Read every value below as a machine-learned estimate of what the stated method would give, not as a calculation or measurement. Some random noise has been added.

According to estimated HSE06, the binding energy of the complex (energy released on pairing) for neutral defects for a Ta–Se defect pair (Ta_i–Se_O) in zinc(II) oxide (ZnO) equals about -0.5 eV.
As for Ni on In's site next to interstitial Fe in zinc-blende InP (F-43m), the E_b (positive = bound) for neutral pair from neutral constituents with estimated HSE06 comes out at 1.1 eV.
Density functional theory with estimated HSE06 puts the binding energy (neutral pair from neutral constituents, positive = bound) for a vacancy of Se next to Cd on Zn's site in zinc-blende ZnSe (F-43m) at 1.5 eV.
For the binding energy Eb (positive if bound) for neutral defects of the complex formed by Cd incorporated on the In sublattice and a vacant As site in CuAu-I ordered In₀.₅Ga₀.₅As (#115, chemically ordered alloy), estimated HSE06 yields 0.9 eV.
The estimated HSE06 result for the E_bind (neutral defects, energy cost of separating the pair) of the phosphorus–arsenic complex (P_Ga–As_O) in beta-Ga2O3 is 1.39 eV.
The table lists the estimated HSE06 association energy (energy released on pairing, with all species neutral) for B at a site normally held by Mo paired with S occupying one Se site at nearest-neighbour distance in monolayer MoSe2 as -0.20 eV.
Next is the nearest-neighbour pair of the C_S substitutional defect and the Ag adatom in monolayer WS2, where estimated HSE06 puts the binding energy (cost of moving the two defects far apart, all species neutral) at about 2.80 eV.
In this work, the association energy (isolated defects minus complex) for neutral pair from neutral constituents for the Cd_Sn-Si_O associate in α-stannous oxide (P4/nmm, #129) at the estimated HSE06 level is 0.7 eV.
For the pairing energy (isolated defects minus complex) for neutral defects of the Bi_F-Be_Ca associate in cubic calcium fluoride, estimated HSE06 yields about 3.1 eV.
In estimated HSE06, the complex binding energy (> 0 is attractive) for neutral defects associated with the phosphorus-oxygen pair (P(S)–O(i)) in 2H-moly disulfide is about 1.6 eV.
The predicted binding energy of the complex for neutral pair from neutral constituents (isolated defects minus complex) for a pair made of an arsenic monovacancy and a vanadium dopant on a boron site in cubic BAs, using estimated HSE06, is 4.0 eV.
Our estimated HSE06 estimate of the pairing energy (neutral pair from neutral constituents, energy cost of separating the pair) for P on O's site next to interstitial Au in β-Ga2O3 (C2/m) is about 0.1 eV.
Estimated HSE06 | the Hf-Hf pair (Hfᵢ–Hfᵢ) in 4H-SiC | binding energy (positive if they attract) (between neutral defects) | 2.31 eV
Within estimated HSE06, the pairing energy for neutral pair from neutral constituents (energy cost of separating the pair) for Sn at the Ga position next to Br at the N position in alpha-GaN comes to 0.04 eV.
Turning to a complex of Au in an interstitial position and Sc in an interstitial position in cubic ZnS, the estimated HSE06 pair binding energy (neutral pair from neutral constituents, energy cost of separating the pair) amounts to 2.4 eV.
Estimated HSE06 puts the binding energy (positive if they attract) (between neutral defects) for a pair made of bromine on the oxygen site and the sulfur interstitial in cubic indium oxide at about 0.8 eV.
